At the ML-r2SCAN level, amorphous Al$_{0.74}$Si$_{0.23}$Ta$_{0.03}$O$_{1.645}$ (remark: a learned potential made the glass) shows a form. energy of -3.06 eV per atom.